At the ML-DFT-r2SCAN level, Ba2Co2BiIr3O16 (R-3m) shows a predicted band gap with spin-orbit coupling of 0.00 eV.